Estimates, from a fitted model

ML-estimated band gap [electronvolts]:
Ba₃Dy₂Sb₀.₂₄P₃.₇₆S₁₆ | 3.14
Gd₁.₂Sr₂.₇Os₀.₂Ru₀.₈O₇.₃₁ | 1.52
In₁.₇Al₀.₃S₃ | 2.29
Li₁.₈₄Ba₀.₁₆SeO₄ | 5.22
K1.6Tl0.4Sn2Hg3S8 | 2.31
AgZnNaS₂ | 2.41
O₂Pt₀.₁₅Ti₀.₈₅ | 2.46
Bi₂Sn₃Tl₆Ba₃Se₁₅ | 1.28